Machine-learning estimates, not calculations

Q: What does surrogate HSE06 give for a complex of a substitutional chlorine impurity at the sulfur site and interstitial vanadium in 2H-molybdenum disulfide (space group P6_3/mmc, #194)?
A: The pairing energy (neutral pair from neutral constituents, isolated defects minus complex) is 0.61 eV.

Task: estimate the ML-estimated HSE06 result for a complex of a substitutional iron impurity at the aluminum site and an aluminum vacancy defect (Fe_Al–Vac_Al) in wurtzite aluminum nitride.
Answer: pairing energy (Fe_Al^{×} + Vac_Al′ ⇌ (Fe_Al-Vac_Al)′, isolated defects minus complex) 0.38 eV

Task: estimate the ML-predicted HSE06 result for Ti on Si's site next to interstitial Fe in 4H-SiC (space group P63mc).
Answer: pairing energy (Fermi energy at mid-gap, isolated defects minus complex) 0.53 eV

Task: estimate the estimated HSE06 result for a complex of a substitutional beryllium impurity at the zinc site and an oxygen vacancy defect (Be_Zn–Vac_O) in wurtzite zinc oxide (space group P6_3mc, #186).
Answer: pairing energy (Be_Zn^{×} + Vac_O^{×} ⇌ (Be_Zn-Vac_O)^{×}, isolated defects minus complex) -0.2 eV

Task: estimate the ML-HSE06 result for a complex of a nitrogen-on-boron antisite defect and a substitutional phosphorus impurity at the nitrogen site (N_B–P_N) in hexagonal boron nitride.
Answer: pairing energy (Fermi energy at the valence band edge, isolated defects minus complex) 2.62 eV

Q: What does ML-predicted HSE06 give for Cd on Si's site next to P on Ge's site in zinc-blende SiGe (space group F-43m) (an ordered alloy)?
A: The pairing energy (Cd_Si′′ + P_Ge^{•} ⇌ (Cd_Si-P_Ge)′, isolated defects minus complex) is 1.26 eV.

Task: estimate the surrogate HSE06 result for a complex of a substitutional barium impurity at the silicon site and a silicon vacancy defect (Ba_Si–Vac_Si) in alpha-quartz silica (space group P3_221, #154).
Answer: pairing energy (Ba_Si^{••} + Vac_Si^{×} ⇌ (Ba_Si-Vac_Si)^{••}, isolated defects minus complex) 4.9 eV

Task: estimate the ML-HSE06 result for O on N's site next to interstitial Li in beta-Si3N4 (space group P63/m).
Answer: pairing energy (neutral pair from neutral constituents, isolated defects minus complex) 2.9 eV

Q: What does ML-HSE06 give for a complex of a substitutional titanium impurity at the scandium site and an oxygen vacancy defect (Ti_Sc–Vac_O) in C-type scandium oxide?
A: The pairing energy (Ti_Sc^{•} + Vac_O^{••} ⇌ (Ti_Sc-Vac_O)^{•••}, isolated defects minus complex) is -0.25 eV.

Task: estimate the ML-estimated HSE06 result for a complex of interstitial fluorine and interstitial hydrogen (F_i–H_i) in zinc blende gallium arsenide (space group F-43m, #216).
Answer: pairing energy (neutral pair from neutral constituents, isolated defects minus complex) 2.2 eV

Task: estimate the surrogate HSE06 result for a complex of an oxygen-on-nitrogen antisite defect and interstitial iron (O_N–Fe_i) in sinoite (disilicon dinitride oxide).
Answer: pairing energy (O_N′ + Fe_i^{×} ⇌ (O_N-Fe_i)′, isolated defects minus complex) 1.44 eV

Task: estimate the surrogate HSE06 result for a complex of a substitutional carbon impurity and interstitial manganese (C_Ge–Mn_i) in alpha-germanium.
Answer: pairing energy (Fermi energy at the conduction band edge, isolated defects minus complex) 0.36 eV

Task: estimate the estimated HSE06 result for a complex of a substitutional indium impurity at the hafnium site and interstitial nickel (In_Hf–Ni_i) in baddeleyite-type hafnium oxide.
Answer: pairing energy (In_Hf′ + Ni_i^{•} ⇌ (In_Hf-Ni_i)^{×}, isolated defects minus complex) 0.56 eV

Q: What does estimated HSE06 give for a complex of a substitutional silicon impurity at the gallium site and interstitial chlorine (Si_Ga–Cl_i) in CuAu-type InGaAs2 (modeled as an ordered alloy)?
A: The pairing energy (Si_Ga^{•} + Cl_i^{•} ⇌ (Si_Ga-Cl_i)^{••}, isolated defects minus complex) is -0.03 eV.

Task: estimate the ML-estimated HSE06 result for Mg on Sn's site next to Y on Sn's site in rutile SnO2 (space group P42/mnm).
Answer: pairing energy (Fermi energy at mid-gap, isolated defects minus complex) 0.25 eV

Task: estimate the surrogate HSE06 result for a complex of a substitutional iron impurity at the hafnium site and interstitial potassium (Fe_Hf–K_i) in HZO (space group Pc, #7) (modeled as an ordered alloy).
Answer: pairing energy (Fe_Hf^{•} + K_i^{•} ⇌ (Fe_Hf-K_i)^{••}, isolated defects minus complex) 0.24 eV

Task: estimate the ML-HSE06 result for a complex of a substitutional aluminum impurity at the gallium site and a substitutional yttrium impurity at the gallium site (Al_Ga–Y_Ga) in wurtzite gallium nitride.
Answer: pairing energy (Al_Ga^{×} + Y_Ga^{×} ⇌ (Al_Ga-Y_Ga)^{×}, isolated defects minus complex) 0.03 eV

Task: estimate the ML-predicted HSE06 result for a complex of a substitutional aluminum impurity at the indium site and a substitutional tin impurity at the indium site (Al_In–Sn_In) in zinc blende indium phosphide.
Answer: pairing energy (Fermi energy at mid-gap, isolated defects minus complex) -0.02 eV

Q: What does ML-estimated HSE06 give for a complex of a substitutional zinc impurity at the germanium site and interstitial hydrogen (Zn_Ge–H_i) in α-quartz germanium dioxide (space group P3_121, #152)?
A: The pairing energy (Fermi level at the host's own trapped hole's level, isolated defects minus complex) is 0.29 eV.

Task: estimate the estimated HSE06 result for a complex of a substitutional antimony impurity at the titanium site and interstitial fluorine (Sb_Ti–F_i) in anatase (titanium dioxide).
Answer: pairing energy (neutral pair from neutral constituents, isolated defects minus complex) 2.62 eV

Q: What does ML-estimated HSE06 give for a complex of a substitutional tin impurity at the magnesium site and a substitutional yttrium impurity at the magnesium site (Sn_Mg–Y_Mg) in periclase (magnesium oxide)?
A: The pairing energy (neutral pair from neutral constituents, isolated defects minus complex) is 0.79 eV.

Task: estimate the ML-estimated HSE06 result for a complex of a substitutional lithium impurity at the aluminum site and a substitutional nickel impurity at the aluminum site (Li_Al–Ni_Al) in rhombohedral lanthanum aluminate.
Answer: pairing energy (Li_Al′′ + Ni_Al^{×} ⇌ (Li_Al-Ni_Al)′′, isolated defects minus complex) 0.18 eV

Task: estimate the estimated HSE06 result for Ga on Al's site next to N on O's site in alpha-Al2O3 (space group R-3c).
Answer: pairing energy (Fermi energy at the conduction band edge, isolated defects minus complex) -0.87 eV

Q: What does ML-predicted HSE06 give for a complex of a substitutional lanthanum impurity at the gallium site and a substitutional tin impurity at the zinc site (La_Ga–Sn_Zn) in IGZO (space group P2/m, #10) (modeled as an ordered alloy)?
A: The pairing energy (La_Ga^{×} + Sn_Zn^{••} ⇌ (La_Ga-Sn_Zn)^{••}, isolated defects minus complex) is 0.1 eV.

Task: estimate the ML-predicted HSE06 result for Zn on Y's site next to a vacancy of O in cubic Y2O3 (space group Ia-3).
Answer: pairing energy (neutral pair from neutral constituents, isolated defects minus complex) 4.13 eV

Q: What does estimated HSE06 give for a complex of a substitutional barium impurity at the zirconium site and a substitutional titanium impurity at the zirconium site (Ba_Zr–Ti_Zr) in monoclinic zirconia?
A: The pairing energy (Ba_Zr^{×} + Ti_Zr^{×} ⇌ (Ba_Zr-Ti_Zr)^{×}, isolated defects minus complex) is 1.01 eV.

Task: estimate the estimated HSE06 result for a complex of a substitutional cadmium impurity at the gallium site and interstitial copper (Cd_Ga–Cu_i) in zinc blende gallium phosphide (space group F-43m, #216).
Answer: pairing energy (Cd_Ga′ + Cu_i^{•} ⇌ (Cd_Ga-Cu_i)^{×}, isolated defects minus complex) 0.59 eV

Q: What does estimated HSE06 give for a complex of a substitutional rhenium impurity at the titanium site and a substitutional zirconium impurity at the titanium site (Re_Ti–Zr_Ti) in tetragonal strontium titanate?
A: The pairing energy (Re_Ti^{••} + Zr_Ti^{×} ⇌ (Re_Ti-Zr_Ti)^{••}, isolated defects minus complex) is -0.05 eV.

Task: estimate the estimated HSE06 result for a complex of interstitial potassium and interstitial nitrogen (K_i–N_i) in beta-gallium oxide (space group C2/m, #12).
Answer: pairing energy (K_i^{•} + N_i′ ⇌ (K_i-N_i)^{×}, isolated defects minus complex) 0.95 eV

Task: estimate the ML-estimated HSE06 result for Bi on C's site next to interstitial C in C (space group Fd-3m).
Answer: pairing energy (Fermi energy at the valence band edge, isolated defects minus complex) 1.08 eV

Q: What does ML-predicted HSE06 give for Cl on O's site next to Si on In's site in bixbyite In2O3 (space group Ia-3)?
A: The pairing energy (Cl_O^{•} + Si_In^{•} ⇌ (Cl_O-Si_In)^{••}, isolated defects minus complex) is -0.07 eV.

Q: What does ML-estimated HSE06 give for Cu on Si's site next to interstitial Ni in diamond cubic Si (space group Fd-3m)?
A: The pairing energy (Cu_Si′ + Ni_i^{×} ⇌ (Cu_Si-Ni_i)′, isolated defects minus complex) is 0.95 eV.